These calculated values have been blurred a little, so none is exact.

If you need the metastable transition level above valence band (0/-1) for Ca substituting for Hf in monoclinic hafnium dioxide (P2$_{1}$/c) (remark: the host may rearrange around Ca_Hf(0)), approximate r2SCAN gives 0.47 eV.
The short answer is that the approximate HSE06 + spin-orbit coupling electron barrier from the first layer into the second for In0.75Al0.25As/In0.5Al0.5As0.125P0.875 on InP(001) is 0.3 eV.
System: In hopping between interstitial positions in zincblende aluminium arsenide (charge state +3); functional: approximate r2SCAN; migration barrier (in all three dimensions): 1.9 eV.
Density functional theory with approximate HSE06 puts the binding energy (positive if they attract) (Fermi level at mid-gap) for a complex of Sn substituting for Zn and a Zn-site vacancy in wurtzite zinc monoxide at about 1.88 eV.
The entry for Sb hopping between interstitial positions in β-trisilicon tetranitride (charge state +1) records the approximate r2SCAN migration barrier (along [0 0 1]) as 0.0 eV.
We report the approximate r2SCAN+rVV10 with HSE06 band edges hole barrier from the lower sheet into the upper for a bilayer with Bi$_{2}$Te$_{2}$S on top of In2Se3-tet (remark: this method failed a lab check: barrier for holes) as 0.2 eV.
Approximate r2SCAN+rVV10 | Fm-3m Co2MnSi(111) on C2/m MnPS3(001) (remark: this method failed a lab check: work of separation) | work of separation | about 1.52 J/m²
The entry for an In-site vacancy in InGaZnO$_{4}$ (indium gallium zinc oxide) (P2/m, long-range-ordered alloy) (remark: the host may rearrange around v_In(0)) records the approximate r2SCAN transition level above valence band (0/-2) as 0.72 eV.
Within the approximate HSE06 approximation, the binding energy (positive if they attract) (between neutral defects) for Al on Ti's site next to Mg on Ti's site in anatase TiO2 (I41/amd) (remark: the host may rearrange around Al_Ti–Mg_Ti(0)) takes the value about 1.09 eV.
Checked the approximate r2SCAN activation energy of diffusion for vacancy-mediated Nb diffusion on the Rh sublattice in fcc metallic rhodium and got 2.91 eV.
The approximate HSE06 value of the binding energy (positive if they attract) (between neutral defects) for a complex of substitutional As and interstitial Si in diamond cubic elemental silicon (remark: As_Si–Si_i(0) has rearranged away from the named sites) is 0.5 eV.
This section concerns a complex of Ca substituting for Zr and Mg substituting for Zr in monoclinic zirconium oxide (P2$_{1}$/c) (remark: the host may rearrange around Ca_Zr–Mg_Zr(-1); the host may rearrange around Ca_Zr–Mg_Zr(-2)), whose transition level below conduction band (-1/-2) in approximate HSE06 is about 3.66 eV.
Our approximate HSE06 estimate of the metastable transition level below conduction band (+1/0) for a complex of Al substituting for Hf and Al substituting for Hf in monoclinic hafnium dioxide (P2$_{1}$/c) is about 5.1 eV.
Here the migration barrier (within the (0 0 1) plane) for vacancy-mediated Na diffusion on the Be sublattice in wurtzite beryllium monoxide (charge state -3) (remark: The guest and the vacancy have formal charges of one sign, so they may repel, and be kept together only by the definition) is given by approximate r2SCAN as 1.7 eV.
The predicted activation energy of diffusion for vacancy-mediated Au diffusion on the Ir sublattice in fcc iridium, using approximate r2SCAN, is 3.93 eV.
Within the approximate r2SCAN+rVV10 with HSE06 band edges approximation, the conduction offset (film less substrate) for the orthorhombic CaSnO$_{3}$(001)/orthorhombic Sb$_{2}$Se$_{3}$(100) interface takes the value 0.1 eV.
Going by approximate r2SCAN+rVV10 with HSE06 band edges, the conduction offset (film less substrate) for the rhombohedral KLaTe$_{2}$(10$\bar{1}$1)/rhombohedral LiTaO$_{3}$(11$\bar{2}$0) interface should be about 0.0 eV.
